{"formula": "LiMnSe2", "sg": "Pbcn", "xc": "ML-r²SCAN", "predicted band gap [eV]": 0.00}
{"formula": "As2P2SnZn", "sg": "C2221", "case": "(221) surface", "xc": "ML-r²SCAN", "ionisation energy [eV]": 5.08}
{"formula": "amorphous SrO-Al2O3-B2O3 (27 mol% Al2O3 and 4.6 mol% B2O3, balance SrO)", "xc": "ML-r²SCAN", "remark": "a learned potential made the glass", "ε_s": 10.7}
{"formula": "YPd2Si2", "sg": "I4/mmm", "xc": "ML-r²SCAN", "incompressibility [GPa]": 143}
{"formula": "HfSc2Al6Ge12", "sg": "P4/nbm", "case": "(201) surface", "xc": "ML-RPBE", "O adsorption energy (RPBE) [eV]": -1.29}
{"formula": "Cs2Se4ZnZr", "sg": "Fddd", "case": "Sr_Cs", "xc": "ML-r²SCAN with HSE06 band edges", "remark": "further charges may be stable", "charge-state transition level (0/-) referenced to the VBM [eV]": 3.18}
{"formula": "pyrite iridium ditelluride", "xc": "ML-HSE06", "predicted band gap [eV]": 0.00}
{"formula": "As2BiCs4GeK", "sg": "P21/m", "case": "(001) surface", "xc": "ML-r²SCAN", "ionisation energy [eV]": 1.78}
{"formula": "LaO9V3", "sg": "P21/m", "case": "Mo_V", "xc": "ML-HSE06", "remark": "further charges may be stable", "charge-state transition level (+/0) referenced to the VBM [eV]": 3.18}
{"formula": "Na2Al4O7", "sg": "P-1", "xc": "ML-r²SCAN", "shear modulus [GPa]": 79}
{"formula": "amorphous Ga13Ge22Te65", "xc": "ML-r²SCAN with HSE06's shift", "remark": "a learned potential made the glass; this method failed a lab check", "predicted optical band gap (Tauc) [eV]": 0.60}
{"formula": "O6PbTi2", "sg": "Cmmm", "xc": "ML-r²SCAN", "formation energy from the elements [eV/atom]": -2.51}
{"formula": "CLiN2Na2", "sg": "P4/nmm", "case": "(101) surface", "xc": "ML-r²SCAN", "work function Φ [eV]": 2.24}
{"formula": "gallium", "sg": "P63/mmc", "case": "dilute limit of Pd doping", "xc": "ML-r²SCAN", "enthalpy of solution from the pure element [eV]": -0.81}
{"formula": "rhombohedral trifluoride-type AlF3(01−12) covered by Ir(001)", "xc": "ML-r²SCAN+rVV10 with HSE06 band edges", "n-SBH [eV]": 2.75}
{"formula": "ScSe on ZnSe(001)", "xc": "ML-r²SCAN", "interface energy E_int [J/m²]": -0.55}